# Estimates from a network trained on simulations for materials that may not exist

Within an ML model of the study of a defect (r²SCAN, against HSE06's band edges), Mn on Pd's site in Pd3O3N2 (space group Cmcm) (remark: further charges may be stable) is found to have an E_form (mid-gap Fermi level, growth conditions favoring the defect) of 0.67 eV.